Rough figures, taken from calculations and perturbed at random.

The approximate HSE06+SOC number for the hole barrier from the first layer into the second of AlAs/Al0.25Ga0.75As on GaAs(110) is about -0.24 eV.
With exchange and correlation described by approximate HSE06+SOC, the hole barrier from the first layer into the second for the magnesium sulfide/Zn0.1875Mg0.8125S heterojunction, pseudomorphic on GaAs(001) is -0.2 eV.
Evaluating the hole barrier from the first layer into the second for the Al0.1875Ga0.8125Sb/Al0.375Ga0.625Sb heterojunction, pseudomorphic on GaSb(001) with approximate HSE06+SOC gives about 0.32 eV.
For the Hg0.125Zn0.875Te/Zn0.1875Cd0.8125S0.4375Te0.5625 heterojunction, pseudomorphic on GaSb(001), we find the approximate HSE06+SOC hole barrier from the first layer into the second to be about 0.14 eV.
System: the lead zirconate/barium zirconate heterojunction, pseudomorphic on PbZrO3(001); functional: approximate dielectric-dependent hybrid+SOC; hole barrier from the first layer into the second: about 1.13 eV.
For the Hg0.6875Cd0.3125S0.0625Se0.9375/Zn0.25Cd0.75Se0.875Te0.125 heterojunction, pseudomorphic on CdSe0.6875Te0.3125(001), the hole barrier from the first layer into the second expected from approximate HSE06+SOC is about 0.18 eV.
Applied to β-Al0.5Ga1.5O3/β-Al1.5In0.25Ga0.25O3 on β-Al0.5Ga1.5O3(−201) (remark: this method failed a lab check: barrier for holes), approximate dielectric-dependent hybrid+SOC gives the hole barrier from the first layer into the second as 0.15 eV.
The hole barrier from the first layer into the second for the Hg0.4375Mg0.5625S0.4375Te0.5625/gallium antimonide heterojunction, pseudomorphic on GaSb(110), according to approximate HSE06+SOC, is -1.23 eV.
Result for AlAs0.25Sb0.75/In0.375Al0.625As0.5625Sb0.4375 on AlAs0.25Sb0.75(001), approximate HSE06+SOC level, hole barrier from the first layer into the second: about 0.11 eV.
Turning to the MgS0.5Se0.5/Hg0.25Zn0.75Se heterojunction, pseudomorphic on GaAs(001), the approximate HSE06+SOC hole barrier from the first layer into the second amounts to about -1.1 eV.
In the case of the aluminum phosphide/Al0.5Ga0.5As0.25P0.75 heterojunction, pseudomorphic on GaP(110), the hole barrier from the first layer into the second from approximate HSE06+SOC is about -0.51 eV.
For reference, the approximate HSE06+SOC hole barrier from the first layer into the second for the AlAs0.75P0.25/Al0.4375Ga0.5625As heterojunction, pseudomorphic on Al0.4375Ga0.5625As(001) is about -0.48 eV.
What does approximate HSE06+SOC give for the hole barrier from the first layer into the second of the CdS0.25Se0.5625Te0.1875/MgSe0.875Te0.125 heterojunction, pseudomorphic on GaSb(001)? about 0.45 eV.
For SrZrO3/Sr0.5Pb0.5HfO3 on Sr0.5Pb0.5HfO3(001), we find the approximate dielectric-dependent hybrid+SOC hole barrier from the first layer into the second to be -1.2 eV.
Q: What is the approximate HSE06+SOC hole barrier from the first layer into the second for the magnesium telluride/Zn0.5Cd0.5Te heterojunction, pseudomorphic on CdTe(001)? A: about -0.68 eV.
